| Formula | Method | Remark | Schottky barrier to the conduction band [eV] |
|---|---|---|---|
| ML MoTe2 supported on Pd (100) | ML-r2SCAN+rVV10 with HSE06 band edges | this method failed a lab check | 0.9 |
| ML ZrS2 supported on PdTe2 | ML-r2SCAN+rVV10 with HSE06 band edges | this method failed a lab check | 0.3 |
| ML WS2 supported on Ir (111) | ML-r2SCAN+rVV10 with HSE06 band edges | this method failed a lab check | 0.9 |
| ML α-In2Se3 (octahedral In down) supported on Co (0001) | ML-r2SCAN+rVV10 with HSE06 band edges | this method failed a lab check | -0.3 |
| ML MoSe2 supported on Rh (100) | ML-r2SCAN+rVV10 with HSE06 band edges | this method failed a lab check | 0.9 |
| monolayer PtTe2 on PdBi2 | ML-r2SCAN+rVV10 with HSE06 band edges | this method failed a lab check | 0.5 |
| ML InSe supported on In (001) | ML-r2SCAN+rVV10 with HSE06 band edges | this method failed a lab check | 0.1 |
| monolayer GaS on Pb(110) | ML-r2SCAN+rVV10 with HSE06 band edges | this method failed a lab check | 0.4 |
| ML PtS2 supported on Zn (10-10) | ML-r2SCAN+rVV10 with HSE06 band edges | this method failed a lab check | 0.8 |
| ML WSSe (S side down) supported on Al (110) | ML-r2SCAN+rVV10 with HSE06 band edges | this method failed a lab check | 0.3 |
| ML α-In2Se3 (octahedral In down) supported on Mg (0001) | ML-r2SCAN+rVV10 with HSE06 band edges | this method failed a lab check | -0.3 |
| ML ZrSe2 supported on Ta (110) | ML-r2SCAN+rVV10 with HSE06 band edges | this method failed a lab check | 0.4 |
| ML SnSe supported on Al (110) | ML-r2SCAN+rVV10 with HSE06 band edges | this method failed a lab check | 0.6 |
| ML Bi2Se3 supported on W (110) | ML-r2SCAN+rVV10 with HSE06 band edges | this method failed a lab check | -0.4 |
| ML WSi2N4 supported on Ti3C2Cl2 | ML-r2SCAN+rVV10 with HSE06 band edges | this method failed a lab check | 1.9 |
| ML ZrNCl supported on Td-WTe2 | ML-r2SCAN+rVV10 with HSE06 band edges | this method failed a lab check | 0.2 |